Output of a DFT surrogate (not calculations):

## zinc silicon diarsenide in I-42d, no. 122, P_Si
ML-r2SCAN with HSE06 band edges results
remark: further charges may be stable
E(0/-) - E_VBM: 1.5 eV